Compound  Symmetry  System  Theory  Remark  Result
Sr<sub>16</sub>Ag<sub>8</sub>Sc<sub>7</sub>AlO<sub>32</sub>  #139  (001) face  ML-r²SCAN  -  surface formation energy 1.0 J/m2
CaLiN  #131  neutral missing nitrogen atom (v<sub>N</sub>), nitrogen chemical potential at its upper limit  ML-r²SCAN  -  energy of formation 2.9 eV
CaFe4Bi2Se10O30  P-1  -  ML-r2SCAN+U and HSE06  -  static dielectric constant κ 15
amorphous Zr33Ti29Al21Hf17 oxide  -  -  ML-r2SCAN with HSE06's shift  a learned potential made the glass; this method failed a lab check  estimated Tauc gap 4.4 eV
Nb<sub>2</sub>Al<sub>2</sub>Ga<sub>3</sub>B<sub>5</sub>Mo<sub>3</sub>  #160  (0001) face  ML-r²SCAN  -  r²SCAN adsorption energy of H<sub>2</sub>O -0.7 eV
Al<sub>2</sub>Se<sub>3</sub>  #62  hydrogen interstitial defect (H<sub>i</sub>), in the growth limit that most favours this defect  ML-r2SCAN+rVV10 with HSE06 band edges  further charges may be stable  midgap formation energy 1.5 eV
Ba<sub>2</sub>ZnInPt<sub>2</sub>Au<sub>6</sub>  #164  -  ML-r²SCAN  -  heat of formation -0.5 eV/atom
melt-quenched amorphous Ca<sub>16</sub>Ti<sub>15.6</sub>La<sub>8.4</sub>O<sub>59.9</sub>  -  -  ML-r2SCAN with HSE06's shift  a learned potential made the glass; this method failed a lab check  estimated Tauc gap 4.7 eV
Gd<sub>2</sub>MoO<sub>6</sub>  #121  -  ML-r²SCAN  -  estimated band-gap energy 3.7 eV
tetragonal SrS<sub>2</sub>(112) grown on zircon-type ZrSiO<sub>4</sub>(100)  -  -  ML-r2SCAN+rVV10 with HSE06 band edges  -  band offset VBM(film) − VBM(substrate) 3.8 eV
CaMn3NiSn3P6O24  C2  -  ML-r2SCAN+U  -  hole effective mass m<sub>h</sub>* 13 m_0
crystalline HfAlN<sub>2</sub> deposited on amorphous HfSiO<sub>4</sub>, interfacial oxygen 2 nm⁻²  -  -  ML-r²SCAN  a learned potential made the glass  ideal work of separation with unrelaxed surfaces 3.0 J/m2
NbCrB<sub>4</sub>  #55  -  ML-r²SCAN  -  bulk modulus B<sub>0</sub> 265 GPa
Hf3ZrScNiAg9  I4/mmm  -  ML-r²SCAN  -  heat of formation -0.1 eV/atom
AlIr6Ge3As  P-6m2  -  ML-r²SCAN  -  bare plasma frequency ω<sub>pl</sub> 3.5 eV
GaAsP (P fraction 0.3125)/In<sub>0.125</sub>Al<sub>0.8125</sub>Ga<sub>0.0625</sub>As<sub>0.375</sub>P<sub>0.625</sub> heterojunction grown on InP(001)  -  -  ML-HSE06 + SOC  this method failed a lab check  band offset CBM(second layer) − CBM(first layer) 0.1 eV
amorphous Tb0.7Nb0.3O1.8 on monolayer MoS2  -  -  ML-r2SCAN with hybrid band edges  a learned potential made the glass; this method failed a lab check; 4f levels left out  conduction band offset (insulator relative to the semiconductor) 2.6 eV
InSbO3  P-43m  (100) surface, from the bulk band edges  ML-r²SCAN  -  ionisation energy 6.1 eV
LiZn<sub>4</sub>AlSi<sub>6</sub>S<sub>6</sub>  #36  fluorine atom occupying a sulfur lattice site (F<sub>S</sub>)  ML-HSE06  further charges may be stable  E(+/0) - E<sub>VBM</sub> 1.1 eV
YMg<sub>3</sub>N<sub>3</sub>  #194  (10-12) face  ML-r²SCAN  -  ionisation energy 3.3 eV
Sr<sub>2</sub>ScCrO<sub>6</sub>  #14  -  ML-r2SCAN+U and HSE06  -  static dielectric constant κ 52
melt-quenched amorphous Bi<sub>17.5</sub>Si<sub>9.4</sub>P<sub>8</sub>O<sub>65.1</sub>  -  -  ML-r2SCAN+rVV10  a learned potential made the glass  ΔE<sub>form</sub> -2.1 eV/atom
monolayer WSSe (S side down) on Al(110)  -  -  ML-r2SCAN+rVV10 with HSE06 band edges  this method failed a lab check  Schottky barrier Φ<sub>n</sub> 0.3 eV
melt-quenched amorphous P<sub>17.1</sub>Ti<sub>13.4</sub>O<sub>69.5</sub>  -  -  ML-r²SCAN  a learned potential made the glass  low-frequency dielectric constant 12
Ta3W5Mo4  C2/m  -  ML-r²SCAN  -  estimated band-gap energy 0.0 eV
BaNiSn<sub>2</sub>O<sub>6</sub>  #65  -  ML-r2SCAN, quasi-harmonic to first order  -  r2SCAN-calculated average linear thermal expansivity at room temperature 7 10⁻⁶/K
CuSbF<sub>7</sub>  #74  (101) face  ML-GGA-PBEsol  -  surface formation energy 0.0 J/m2
amorphous Ga35In7Te42Se16  -  -  ML-r²SCAN  a learned potential made the glass  low-frequency dielectric constant 16
Nb<sub>3</sub>W  #225  (110) face  an ML model of the study of adsorption in HSE06+D4 (starting from r2SCAN's structures)  -  E<sub>ads</sub>(O) from HSE06+D4 -2.5 eV
CuBe<sub>3</sub>AlTe<sub>5</sub>  #1  beryllium-on-aluminum antisite defect (Be<sub>Al</sub>), in the growth limit that most favours this defect  ML-r2SCAN+rVV10 with HSE06 band edges  further charges may be stable  midgap formation energy -0.6 eV
CsDySb2Se5  Pnma  -  ML-r2SCAN+rVV10  -  elastic shear modulus 16 GPa
melt-quenched amorphous Si–Ca–B–O–N (30.8 at.% Si, 8.6 at.% Ca, 1.6 at.% B, 31.9 at.% O and 27.1 at.% N)  -  -  ML-r2SCAN with HSE06's shift  a learned potential made the glass; this method failed a lab check  estimated Tauc gap 5.2 eV